# Approximate values from a learned model for possibly hypothetical materials

1. orthorhombic AuCs$_2$O$_4$Pd (space group Amm2): ML-r2SCAN high-frequency dielectric constant 4.52
2. monoclinic Tc(H$_2$PO$_4$)$_2$·2H$_2$O (space group P2$_1$/c): ML-HSE06 high-frequency dielectric constant 2.58
3. K2Sr8Te9 (space group P2/m): ML-r2SCAN electronic dielectric permittivity ε$_{el}$ (r2SCAN meta-GGA) 4.92
4. triclinic C$_{26}$H$_{31}$NO$_4$ (space group P1): ML-r²SCAN0 high-frequency dielectric constant 2.56